* Ga2O6Zn3 [P-3]: ML-r²SCAN high-frequency relative permittivity 3.7
* AgCuScZn [F-43m], (111) surface plane: an ML model of the study of adsorption in HSE06 (starting from r²SCAN's structures) E_ads(S) from HSE06 -2.9 eV